Compound; Method; Remark; Hole barrier height [eV]
I4_1md NbP(001)/Fm-3m SrTe(100) interface; ML-r²SCAN+rVV10 with HSE06 band edges; this method failed a lab check; 1.89
Cmcm ZrSi(010)/Pmc2_1 InGaN2(100) [wurtzite (11-20)] interface; ML-r²SCAN+rVV10 with HSE06 band edges; this method failed a lab check; 1.79